Surrogate-model predictions

ML-predicted HSE06 run on zinc-blende GaAs, single F interstitial next to the F interstitial finished: binding energy (positive if they attract) (between neutral defects) = 1.24 eV
ML-predicted HSE06 run on wurtzite ZnO, single Ge atom replacing Zn immediately neighbouring one Mo atom in place of a host Zn atom finished: association energy for Ge_Zn(+2) + Mo_Zn(+2) → Ge_Zn–Mo_Zn(+4) = -1.7 eV
surrogate HSE06 run on 4H-SiC, Ga on Si's site next to Pd on Si's site finished: binding energy (positive if they attract) (between neutral defects) = 0.54 eV
ML-predicted HSE06 run on β-Ga2O3 in C2/m, Mo replacing a Ga atom paired with a C interstitial finished: binding energy of the neutral pair = 0.63 eV
ML-HSE06 run on θ-Al2O3, In occupying one Al site directly beside a single C atom replacing O finished: binding energy of the pair in charge state -1 = 0.38 eV
ML-estimated HSE06 run on InGaZnO4 in P2/m, Sr at a Ga site beside a Lu_Zn substitution, an ordered alloy finished: equilibrium binding energy at the conduction band's bottom = 0.39 eV
surrogate HSE06 run on MgO in Fm-3m, first-neighbour pair formed by an interstitial H atom and one Nb atom in place of a host Mg atom finished: association energy for Nb_Mg(0) + H_i(-1) → Nb_Mg–H_i(-1) = 0.84 eV
ML-HSE06 run on β-Si3N4 in P63/m, Ti on Si's site next to interstitial vanadium (V, which isn't a vacancy) finished: binding energy (E_F at the VBM, > 0 is attractive) = 0.32 eV
ML-predicted HSE06 run on Si-I, nearest-neighbour pair of the K interstitial and Bi occupying one Si site finished: equilibrium binding energy at the valence band's top = -0.32 eV
surrogate HSE06 run on zinc-blende InP, substitutional Al on the In sublattice paired with Sn on the In site finished: binding energy (positive if they attract) (Fermi level at the valence band's top) = -0.02 eV
surrogate HSE06 run on zinc-blende ZnSe in F-43m, Se vacancy directly beside the Te-on-Se substitution finished: binding energy at E_F = the conduction band's bottom = 0.35 eV
surrogate HSE06 run on cuprite (Cu2O), 1NN complex of a vacancy left by a missing O atom with one Y atom in place of a host Cu atom finished: neutral complex dissociation energy = 0.37 eV
ML-HSE06 run on α-quartz SiO2 in P3221, vacant Si site paired with a K_i interstitial finished: binding energy (positive if they attract) (between neutral defects) = 6.55 eV
surrogate HSE06 run on zinc-blende ZnTe, complex of substitutional Lu on the Zn sublattice and a Zn vacancy finished: equilibrium binding energy at the conduction band's bottom = 0.67 eV
estimated HSE06 run on zinc-blende ZnS, first-neighbour pair formed by the Ga-on-Zn substitution and one Ag atom in place of a host Zn atom finished: stabilization energy of the pair in Ag_Zn(0) + Ga_Zn(+1) → Ag_Zn–Ga_Zn(+1) = 0.18 eV
ML-HSE06 run on m-HfO2, single Li interstitial and the Cu_i defect on neighbouring sites finished: binding energy (positive if they attract) (Cu_i(-1) + Li_i(-1) → Cu_i–Li_i(-2)) = 0.32 eV
ML-predicted HSE06 run on SiGe, ordered as zinc blende (the real alloy is random), complex of P at a Si site and a C_i interstitial finished: binding energy for E_F pinned at the conduction band's bottom = 1.18 eV
estimated HSE06 run on wurtzite AlN, single Zn atom replacing Al next to Zn on the Al sublattice finished: Fermi-level-dependent binding energy at the valence band's top = 0.06 eV
ML-predicted HSE06 run on zinc-blende CdTe in F-43m, F_Te substitutional defect adjacent to F on the Te sublattice finished: energy gain upon F_Te(-1) + F_Te(+1) → F_Te–F_Te(0) = 0.84 eV
surrogate HSE06 run on rutile TiO2, Cl_O substitutional defect immediately neighbouring the Be_Ti substitutional defect finished: binding energy for all-neutral constituents = 3.64 eV
ML-predicted HSE06 run on hafnon, HfSiO4, nearest-neighbour pair of the Cl_O substitutional defect and one Ga atom in place of a host Si atom finished: binding energy of the 0 complex = 1.02 eV
surrogate HSE06 run on diamond-cubic Ge in Fd-3m, interstitial Cu directly beside the K_i defect finished: fixed-charge binding energy for Cu_i(+1) + K_i(+1) → Cu_i–K_i(+2) = -0.12 eV
surrogate HSE06 run on wurtzite GaN in P63mc, interstitial F next to interstitial Na finished: binding energy (positive if they attract) (between neutral defects) = 3.37 eV
surrogate HSE06 run on Hf0.5Zr0.5O2 in hafnia's polar orthorhombic form, with Hf and Zr in alternate (001) planes, complex of substitutional sulfur on the oxygen sublattice and a missing zirconium atom finished: binding energy of the pair in charge state -4 = 1.48 eV